Neural-network predictions for real and hypothetical materials (not calculations).

* In0.4375Al0.4375Ga0.125As0.25P0.75/GaSb (substrate: InP(001)): ML-HSE06+SOC (remark: this method failed a lab check) conduction-band edge of GaSb above that of In0.4375Al0.4375Ga0.125As0.25P0.75 0.21 eV
* Ge/In0.25Al0.6875Ga0.0625As (substrate: GaAs(001)): ML-HSE06+SOC (remark: this method failed a lab check) conduction-band edge of In0.25Al0.6875Ga0.0625As above that of Ge 0.17 eV
* AlxGa1−xP (x = 0.625)/InSb (substrate: In0.125Al0.875P(001)): ML-HSE06+SOC (remark: this method failed a lab check) conduction-band edge of InSb above that of Al0.625Ga0.375P -0.40 eV
* GaN/In0.0625Al0.5Ga0.4375N (substrate: GaN(10−10)): ML-HSE06+SOC (remark: this method failed a lab check) conduction-band edge of In0.0625Al0.5Ga0.4375N above that of GaN 0.31 eV
* In0.0625Al0.3125Ga0.625Sb/AlAs1−xSbx (x = 0.75) (substrate: InP(001)): ML-HSE06+SOC (remark: this method failed a lab check) conduction-band edge of AlAs0.25Sb0.75 above that of In0.0625Al0.3125Ga0.625Sb -0.08 eV
* Si1−xGex (x = 0.90625)/AlAs1−xPx (x = 0.0625) (substrate: GaAs0.375Sb0.625(110)): ML-HSE06+SOC (remark: this method failed a lab check) conduction-band edge of AlAs0.9375P0.0625 above that of Si0.09375Ge0.90625 0.64 eV
* Si1−xGex (x = 0.96875)/Ge1−xSnx (x = 0.0625) (substrate: Si0.25Ge0.75(001)): ML-HSE06+SOC (remark: this method failed a lab check) conduction-band edge of Ge0.9375Sn0.0625 above that of Si0.03125Ge0.96875 -0.07 eV
* Ge/Si1−xGex (x = 0.625) (substrate: Si0.5Ge0.5(001)): ML-HSE06+SOC (remark: this method failed a lab check) conduction-band edge of Si0.375Ge0.625 above that of Ge -0.14 eV